Estimated by a model fitted to DFT

Calculations on Ta on Zr's site next to interstitial Zr in m-ZrO2 with estimated HSE06 yield a binding energy associated with Ta_Zr(0) + Zr_i(-1) → Ta_Zr–Zr_i(-1) of 0.99 eV. With surrogate HSE06, we obtain for Y on Al's site next to interstitial Ni in α-Al2O3 (space group R-3c) (remark: shallow levels aren't counted) a transition level above valence band (+1/0) of 4.36 eV.